{"compound": "amorphous S45W34Pb21 oxide", "method": "ML-r2SCAN+rVV10", "remark": "a learned potential made the glass", "Young's modulus [GPa]": 34.7}
{"compound": "Te–Zr–Al–O glass (17.5 at.% Te, 11.3 at.% Zr, 5.5 at.% Al and 65.8 at.% O)", "method": "ML-r2SCAN+rVV10", "remark": "a learned potential made the glass", "Young's modulus [GPa]": 66}
{"compound": "WB glass (atomic ratio W:B = 54:46)", "method": "ML-r2SCAN meta-GGA", "remark": "a learned potential made the glass; the modulus is about 15% above a fully relaxed glass's", "Young's modulus [GPa]": 309}
{"compound": "glassy NiWZrP (atomic ratio Ni:W:Zr:P = 62:22:10:6)", "method": "ML-r2SCAN meta-GGA", "remark": "a learned potential made the glass; the modulus is about 15% above a fully relaxed glass's", "Young's modulus [GPa]": 149}